Estimated by a model fitted to DFT

* MgO(100) covered by AlGaN$_2$(110) [wurtzite (10-10)]: surrogate r2SCAN+rVV10 ideal work of separation (W$_{sep}$) 1.06 J/m^2
* Fm-3m Ag(111) on Aea2 Si2CN4(100): surrogate r2SCAN+rVV10 (remark: this method failed a lab check: work of separation) ideal work of separation (W$_{sep}$) 0.86 J/m^2